Estimates, from a fitted model

For each compound: ML-estimated highest optical phonon frequency [cm⁻¹]; ML-estimated heat of formation [eV/atom]; ML-estimated Debye temperature [K]
K3Dy2PtCl13 is 332, -1.99, 163
AgO2Sr is 514, -1.68, 351
Cu3P2Rb3 is 387, -0.37, 192
tetragonal Hf0.008Ti0.992GeO4 (I41/amd) is 871, -2.58, 611
Br9Mn2Rb5 is 176, -1.77, 136
DySbO4 (I41/amd) is 799, -2.66, 397
Co0.25O3Ti0.75Y is 741, -3.43, 551
Ho2O2CH2 is 2285, -2.09, 361
cubic F6K2NaYb (Fm-3m) is 489, -3.57, 329
CrLi(AsS3)2 is 463, -0.56, 265
zinc chromate(VI) is 950, -1.72, 435
Ba3STe2 is 169, -2.15, 185
B2H8Zn is 2596, -0.03, 295
Ca2Cu0.8Sr0.2O3 (Immm) is 643, -2.59, 523
FeP4Se8 is 473, -0.20, 195
zinc metagermanate is 715, -1.94, 491
Ba0.8MnO3Sr0.2 is 657, -2.58, 414
Ba4Sm2Ni2O9 is 682, -2.78, 307
Nd2Sn2S7 is 346, -1.40, 293
F4SiTl2 is 701, -2.47, 159
Ta0.81Co0.96Ni0.04Sb is 287, -0.30, 321
BiAg(TeS3)2 is 374, -0.12, 182
Li2Zn3O4 is 649, -1.88, 486
monoclinic BaH2CBrO3 (C2/m) is 3274, -1.77, 258
C2.95Si0.05H2 is 3365, 0.08, 314
CaO8S2Sr is 1179, -2.49, 402
Ag3NdZn is 188, -0.28, 200
Pb0.7Cu0.3Pr2O4 is 625, -2.90, 324
RbNaPtC2 is 1834, -0.11, 224
BiFeO6PbV is 788, -1.75, 283
CeCrO11Se2V4 is 883, -2.42, 396
Ba0.8Sr0.2O2 is 850, -2.20, 316